Neural-network predictions for real and hypothetical materials (not first-principles results)

ML-r2SCAN on a learned potential's paths run on Mg₃CdS₄ (P4̄3m), migration of the Mg vacancy, ion charge: 1, path: the easiest finished: migration energy = 0.9 eV
ML-r2SCAN+U on a learned potential's paths run on Be2NiMnAl2O8 (Imm2), Ni migration by the vacancy mechanism, charge: 2, path: the easiest finished: migration energy = 2.1 eV
ML-r2SCAN on a learned potential's paths run on RuIrSbTeS₂ (P1), S hopping between interstitial positions, path: the easiest finished: migration energy = 0.9 eV
ML-r2SCAN on a learned potential's paths run on Sr₅(AsO₄)₃F (P6₃/m), migration of the Sr vacancy, ion charge: 2, path: the easiest finished: migration energy = 1.5 eV
ML-r2SCAN on a learned potential's paths run on PbPt₃O₇ (R3̄), migration of the O vacancy, ion charge: -2, path: the easiest finished: migration energy = 1.7 eV
ML-r2SCAN on a learned potential's paths run on Hf₂ZrO₆ (P3̄1m), Zr hopping between interstitial positions, ion charge: 2, path: the easiest finished: migration energy = 2.6 eV
ML-r2SCAN on a learned potential's paths run on Ta₄C₃V (Pm3̄m), vanadium hopping between interstitial positions, path: the easiest finished: migration energy = 0.8 eV
ML-r2SCAN on a learned potential's paths run on Co2FeGe (Fm-3m), Ge migration by the interstitial mechanism, path: the easiest finished: migration energy = 0.6 eV
ML-r2SCAN on a learned potential's paths run on Pd7Te3 (C2/m), Te migration by the vacancy mechanism, path: the easiest finished: migration energy = 1.1 eV
ML-r2SCAN on a learned potential's paths run on Sr₄Zr₃TiO₁₂ (C2), migration of the O vacancy, ion charge: -2, path: the easiest finished: migration energy = 0.6 eV
ML-r2SCAN+U on a learned potential's paths run on Sn₄Mn₃O₁₀ (Cmce), migration of the O vacancy, ion charge: -2, path: the easiest finished: migration energy = 0.7 eV
ML-r2SCAN+rVV10 on a learned potential's paths run on K₂AcPuSe₄ (P2/m), migration of the K vacancy, ion charge: 2, path: the easiest finished: migration energy = 0.8 eV
ML-r2SCAN on a learned potential's paths run on GaFeP₂ (Pm), Fe hopping between interstitial positions, ion charge: 3, path: the easiest finished: migration energy = 1.0 eV
ML-r2SCAN on a learned potential's paths run on TaSi₂ (tantalum disilicide) (P6₂22), Si hopping between interstitial positions, path: the easiest finished: migration energy = 0.5 eV
ML-HSE06 on a learned potential's paths run on KBr₂F₁₁ (I4/mcm), migration of the F vacancy, ion charge: -1, path: the easiest finished: migration energy = 0.3 eV
ML-HSE06 on a learned potential's paths run on double perovskite Sr₂FeSbO₆ (P2₁/c), migration of the O vacancy, ion charge: -2, path: the easiest finished: migration energy = 0.8 eV